ML estimates for real and hypothetical materials

With ML-HSE06, we obtain for intermetallic Ca₂AuZn₆ [P-3m1] an estimated band gap of 0.00 eV.

With ML-r2SCAN+rVV10 with HSE06 band edges, we obtain for cubic Rb₂O(110) grown on cubic MgAl₂O₄(100) a valence offset (film less substrate) of 3.40 eV.